Machine-learning estimates, not calculations

Fm-3m Cs2PtCl6(110) on F-43m GaAs(110) by ML-estimated r2SCAN+rVV10 => work per unit area to separate the interface into two free surfaces 0.25 J m⁻²
FeNi (100) on Cu2GeSe3 (010) by ML-estimated r2SCAN+rVV10 (remark: this method failed a lab check: work of separation) => work per unit area to separate the interface into two free surfaces 2.24 J m⁻²
FeNi3 (111) on ScPd3 (111) by ML-estimated r2SCAN+rVV10 => work per unit area to separate the interface into two free surfaces 3.62 J m⁻²
In (101) on CuAlS2 (101) by ML-estimated r2SCAN+rVV10 (remark: this method failed a lab check: work of separation) => work per unit area to separate the interface into two free surfaces 0.65 J m⁻²
Mg (10-10) on ZrGe (110) by ML-estimated r2SCAN+rVV10 => work per unit area to separate the interface into two free surfaces 1.58 J m⁻²
P63/mmc Mg(0001) on C2/m Sc2Si2O7(110) by ML-estimated r2SCAN+rVV10 (remark: this method failed a lab check: work of separation) => work per unit area to separate the interface into two free surfaces 0.6 J m⁻²
Ta2GaC (0001) on TiTc (111) by ML-estimated r2SCAN+rVV10 => work per unit area to separate the interface into two free surfaces 4.89 J m⁻²
ScPd3 (110) on Sb2S3 (100) by ML-estimated r2SCAN+rVV10 (remark: this method failed a lab check: work of separation) => work per unit area to separate the interface into two free surfaces 1.56 J m⁻²